Estimates, from a fitted model

ML-estimated Debye temperature [K]:
SrCa2As2, 270
Ta0.03Ti0.97, 380
MnGa2Cl8, 180
SiMn3Pd, 390
AsMnOS, 260
SrMg4Ga12, 300
TaSi2H6Cl3O2, 200
LaCoSn2 (Cmcm), 260